Estimated by a model fitted to DFT

Cu3Al(021) on top of Ag(100) by ML-predicted r²SCAN+rVV10 -> work of separation (WoS) 2.27 J m-2
P6/mmm ZrB2(10-11) on Pmmn Ag3Sn(001) by ML-predicted r²SCAN+rVV10 -> work of separation (WoS) 2.05 J m-2
P-3m1 HfTe2(0001) on Pm-3n Mo3Si(110) by ML-predicted r²SCAN+rVV10 -> work of separation (WoS) 1.84 J m-2
Pd(001) on HfN(110) (rock salt structure) by ML-predicted r²SCAN+rVV10 (remark: this method has passed no lab check, and failed one on pairs that react) -> interfacial cleavage energy 4.66 J m-2
Fm-3m YSb(100) on P4/nmm BaHCl(101) by ML-predicted r²SCAN+rVV10 (remark: this method failed a lab check: work of separation) -> work of separation (WoS) 0.95 J m-2
Fm-3m Au(100) on I-4 Ni3P(100) by ML-predicted r²SCAN+rVV10 -> work of separation (WoS) 2.6 J m-2
ScAlCO(01-12) on top of Ca2GeO4(100) by ML-predicted r²SCAN+rVV10 -> work of separation (WoS) 1.06 J m-2
interface between W(110) and C49-type ZrSi2(001) by ML-predicted r²SCAN+rVV10 (remark: this method has passed no lab check, and failed one on pairs that react) -> interfacial cleavage energy 4.13 J m-2
Rh(001) on SrF2(110) (fluorite structure) by ML-predicted r²SCAN+rVV10 (remark: this method failed a lab check: a work of adhesion's change between two substrates) -> interfacial cleavage energy 0.61 J m-2
AlB2(10-12) on top of β-Co(111) by ML-predicted r²SCAN+rVV10 -> work of separation (WoS) 3.9 J m-2
Th(111) on top of CoSi(111) by ML-predicted r²SCAN+rVV10 -> work of separation (WoS) 4.25 J m-2
interface between AgMg(110) and B-type pentoxide-type Ta2O5(100) by ML-predicted r²SCAN+rVV10 (remark: this method failed a lab check: a work of adhesion's change between two substrates) -> interfacial cleavage energy 1.13 J m-2
CoGe(110) on top of Ta(100) by ML-predicted r²SCAN+rVV10 -> work of separation (WoS) 4.56 J m-2
interface between Rh(111) and matlockite-type LaOBr(001) by ML-predicted r²SCAN+rVV10 (remark: this method failed a lab check: a work of adhesion's change between two substrates) -> interfacial cleavage energy 0.55 J m-2
TiB2(10-12) on top of SrTiN2(001) by ML-predicted r²SCAN+rVV10 (remark: this method failed a lab check: work of separation) -> work of separation (WoS) 1.52 J m-2
Fm-3m NbC(100) on Fm-3m HgPo(100) by ML-predicted r²SCAN+rVV10 -> work of separation (WoS) 1.29 J m-2
TiRu(100) on top of Cs2P3(001) by ML-predicted r²SCAN+rVV10 (remark: this method failed a lab check: work of separation) -> work of separation (WoS) 0.64 J m-2
CuAl2(101) on top of MgPd(100) by ML-predicted r²SCAN+rVV10 -> work of separation (WoS) 3.54 J m-2
La2O2Te(101) on top of SrSi6N8(010) by ML-predicted r²SCAN+rVV10 -> work of separation (WoS) 0.66 J m-2
Cu2O(110) on top of NbFeSb(110) by ML-predicted r²SCAN+rVV10 -> work of separation (WoS) 2.29 J m-2
Nb(110) on top of CdAs2O6(10-11) by ML-predicted r²SCAN+rVV10 (remark: this method failed a lab check: work of separation) -> work of separation (WoS) 3.8 J m-2
NdB3O6(10-1) on top of BaWO4(001) by ML-predicted r²SCAN+rVV10 -> work of separation (WoS) 0.83 J m-2
HfRu(110) on top of OsSb2(010) by ML-predicted r²SCAN+rVV10 (remark: this method failed a lab check: work of separation) -> work of separation (WoS) 2.52 J m-2
I4/mmm Pa(110) on Pna21 MgGeN2(010) by ML-predicted r²SCAN+rVV10 (remark: this method failed a lab check: work of separation) -> work of separation (WoS) 3.43 J m-2
P63/mmc AuSn(0001) on I4/mmm Li2CN2(100) by ML-predicted r²SCAN+rVV10 (remark: this method failed a lab check: work of separation) -> work of separation (WoS) 0.57 J m-2
Mo2N(001) on top of Cs(110) by ML-predicted r²SCAN+rVV10 -> work of separation (WoS) 0.77 J m-2
TaSi2(0001) on top of Be(0001) by ML-predicted r²SCAN+rVV10 -> work of separation (WoS) 3.07 J m-2
CrGeTe3(0001) on top of CdF2(111) by ML-predicted r²SCAN+rVV10 -> work of separation (WoS) 0.45 J m-2
P21 Te2O5(001) on I-42d CuGaTe2(110) by ML-predicted r²SCAN+rVV10 -> work of separation (WoS) 0.48 J m-2
Zr3Al3C5(0001) on top of BiTi8O7(010) by ML-predicted r²SCAN+rVV10 -> work of separation (WoS) 2.13 J m-2
Cd(0001) on BeAl2O4(101) (olivine structure) by ML-predicted r²SCAN+rVV10 (remark: this method failed a lab check: a work of adhesion's change between two substrates) -> interfacial cleavage energy 0.66 J m-2
Pt3Sn(111) on BaO-ended BaSnO3(001) (cubic perovskite structure) by ML-predicted r²SCAN+rVV10 (remark: this method failed a lab check: a work of adhesion's change between two substrates) -> interfacial cleavage energy 0.76 J m-2